Estimates from a network trained on simulations for known or invented materials (not first-principles results).

ML-r2SCAN with HSE06 band edges gives an Y vacancy in Ca1 N1 O3 Si1 Y1 [No. 62] (in the growth that favours it most) (remark: further charges may be stable) a formation energy with Fermi level in mid gap of 4.71 eV.
ML-HSE06 predicts that Al1 La4 Zn3 [No. 166] has a predicted band gap of 0.00 eV.
ML-r2SCAN with HSE06 band edges predicts that As on O's site in SrIn2O4 [Pnma] (remark: further charges may be stable) has a transition level above valence band (0/-1) of 2.49 eV.
ML-r2SCAN+rVV10 with HSE06 band edges gives boron nitride (0001) [P6₃/mmc] covered by CoPt(001) [P4/mmm] (remark: this method failed a lab check) an electron barrier of 2.61 eV.